Properties predicted by machine learning for possibly hypothetical materials (not calculations):

ML-r2SCAN+rVV10 run on Bi(0001) bonded to CaF₂(111) (remark: this method failed a lab check) finished: work of separation = 0.2 J/m²
ML-r2SCAN+rVV10 run on Ir(111) bonded to CaWO₄(112) (remark: this method failed a lab check) finished: work of separation = 0.8 J/m²